- bismuthyl nitrate (BiO(NO3)) (#2), (-111) surface: an ML model of the study of adsorption in HSE06 (starting from r²SCAN's structures) HSE06-calculated hydrogen adsorption energy ΔE_H 0.31 eV